At the ML model of a dielectric-dependent hybrid + SOC level, the interface of PbTi0.5Zr0.5O3 with AgNbO3 on a (001) Y0.5Bi0.5Al0.5Lu0.5O3 substrate (remark: this method failed a lab check) shows a valence band offset of PbZr0.5Ti0.5O3 with respect to AgNbO3 of 0.14 eV.
At the ML model of a dielectric-dependent hybrid + SOC level, the interface of LaScO3 with Ba0.5Pb0.5Sn0.25Ti0.75O3 on a (001) KTaO3 substrate (remark: this method failed a lab check) shows a valence band offset of LaScO3 with respect to Ba0.5Pb0.5Sn0.25Ti0.75O3 of -0.56 eV.
According to an ML model of a dielectric-dependent hybrid + SOC, SrHf0.5Sn0.5O3/SrHfO3 on PbSnO3(001) (remark: this method failed a lab check) has a valence band offset of SrHf0.5Sn0.5O3 with respect to SrHfO3 of -0.16 eV.
At the ML model of a dielectric-dependent hybrid + SOC level, the interface of Ca0.5Sr0.5TiO3 with LaSc0.5Al0.5O3 on a (001) KSbO3 substrate (remark: this method failed a lab check) shows a valence band offset of Sr0.5Ca0.5TiO3 with respect to LaAl0.5Sc0.5O3 of 0.26 eV.
At the ML model of a dielectric-dependent hybrid + SOC level, the interface of NaSb0.75Ta0.25O3 with PbSnO3 on a (001) CaSnO3 substrate (remark: this method failed a lab check) shows a valence band offset of NaTa0.25Sb0.75O3 with respect to PbSnO3 of -1.26 eV.
At the ML model of a dielectric-dependent hybrid + SOC level, the interface of LaScO3 with BaSnO3 on a (001) KTaO3 substrate (remark: this method failed a lab check) shows a valence band offset of LaScO3 with respect to BaSnO3 of 0.66 eV.
At the ML model of a dielectric-dependent hybrid + SOC level, the interface of KNbO3 with BaZrO3 on a (001) LSAT substrate (remark: this method failed a lab check) shows a valence band offset of KNbO3 with respect to BaZrO3 of 0.08 eV.
According to an ML model of a dielectric-dependent hybrid + SOC, the interface of LaLu0.75Al0.25O3 with NaTaO3 on a (001) GdScO3 substrate (remark: this method failed a lab check) has a valence band offset of LaAl0.25Lu0.75O3 with respect to NaTaO3 of 0.59 eV.
At the ML model of a dielectric-dependent hybrid + SOC level, the interface of KSb0.25Ta0.75O3 with NaSbO3 on a (001) Ba0.5Pb0.5TiO3 substrate (remark: this method failed a lab check) shows a valence band offset of KTa0.75Sb0.25O3 with respect to NaSbO3 of 0.20 eV.
At the ML model of a dielectric-dependent hybrid + SOC level, the interface of Pb0.5Ca0.5HfO3 with Ca0.5Ba0.5ZrO3 on a (001) NaNbO3 substrate (remark: this method failed a lab check) shows a valence band offset of Ca0.5Pb0.5HfO3 with respect to Ba0.5Ca0.5ZrO3 of 1.58 eV.
At the ML model of a dielectric-dependent hybrid + SOC level, the interface of β-AlGaO3 with β-Ga2O3 on a (010) β-Al0.5Ga1.5O3 substrate (remark: this method failed a lab check) shows a valence band offset of β-AlGaO3 with respect to β-Ga2O3 of 0.00 eV.
At the ML model of a dielectric-dependent hybrid + SOC level, Ca0.5Pb0.5HfO3/KTaO3 on Ba0.5Sr0.5Sn0.25Ge0.75O3(001) (remark: this method failed a lab check) shows a valence band offset of Ca0.5Pb0.5HfO3 with respect to KTaO3 of 1.29 eV.
According to an ML model of a dielectric-dependent hybrid + SOC, the interface of β-Ga1.25Al0.75O3 with β-Al1.5In0.25Ga0.25O3 on a (010) β-AlGaO3 substrate (remark: this method failed a lab check) has a valence band offset of β-Al0.75Ga1.25O3 with respect to β-Al1.5In0.25Ga0.25O3 of 0.21 eV.
At the ML model of a dielectric-dependent hybrid + SOC level, the interface of β-AlGa0.5In0.5O3 with β-In0.5Al1.5O3 on a (−201) β-Al0.75Ga1.25O3 substrate (remark: this method failed a lab check) shows a valence band offset of β-AlIn0.5Ga0.5O3 with respect to β-Al1.5In0.5O3 of 0.29 eV.
According to an ML model of a dielectric-dependent hybrid + SOC, the interface of CaHfO3 with SrSnO3 on a (001) SrTiO3 substrate (remark: this method failed a lab check) has a valence band offset of CaHfO3 with respect to SrSnO3 of 0.43 eV.
At the ML model of a dielectric-dependent hybrid + SOC level, the interface of β-Ga1.5In0.5O3 with β-Ga2O3 on a (−201) β-AlIn0.25Ga0.75O3 substrate (remark: this method failed a lab check) shows a valence band offset of β-In0.5Ga1.5O3 with respect to β-Ga2O3 of 0.34 eV.